These calculated values have been blurred a little, so none is exact.

For the hole barrier of ML InSe supported on TiTe₂ (remark: this method failed a lab check: a barrier's change between two contacts, against spectra), approximate r2SCAN+rVV10 with HSE06 band edges yields about 1.72 eV.
The entry for Ti₅Ge₃/InAlAs₂(110) (remark: this method failed a lab check: a barrier's change between two contacts on one III–V crystal; this method failed a lab check: a barrier's change between two nitrides or other such compounds on Si or Ge) records the approximate r2SCAN with HSE06 band edges hole barrier as 0.5 eV.
[approximate r2SCAN+rVV10 with HSE06 band edges] The hole barrier for Y₂S₃(10-1) contacted by HfIr₃(100) (remark: this method failed a lab check: a barrier's change between two metals on one substrate) is about 2.22 eV.
Next is a-ZrO₂ with a Ti₃Ta metal gate (remark: a learned potential made the glass; doubtful), where approximate r2SCAN with HSE06 band edges puts the hole barrier at 3.45 eV.
The hole barrier that approximate r2SCAN with hybrid band edges assigns to the a-Ga₀.₉Ti₀.₁O₁.₁₃N₀.₂₈/Ge interface (remark: a learned potential made the glass; this method failed its lab check) is 3.0 eV.
What does approximate r2SCAN with HSE06 band edges give for the hole barrier of Ru₂Si/Ge(110)? about -0.18 eV.
For the hole barrier of hexagonal CdSe(10-10) contacted by ScSe(100) (remark: this method failed a lab check: a barrier's change between two metals on one substrate), approximate r2SCAN+rVV10 with HSE06 band edges yields about 1.77 eV.
In the case of ScRu/β-Ga₂O₃(-201) (remark: this method failed its lab check), the hole barrier from approximate r2SCAN with HSE06 band edges is 4.6 eV.
The hole barrier obtained with approximate r2SCAN with HSE06 band edges for CoSi₂/GaAs(110) (remark: this method failed a lab check: a barrier's change between two contacts on one III–V crystal; this method failed a lab check: a barrier's change between two nitrides or other such compounds on Si or Ge) is 0.5 eV.
With approximate r2SCAN+rVV10 with HSE06 band edges, the hole barrier for monolayer ZrSe3 on TiN(100) (remark: the sheet didn't stay whole; this method failed a lab check: a barrier's change between two contacts, against spectra) is 0.7 eV.
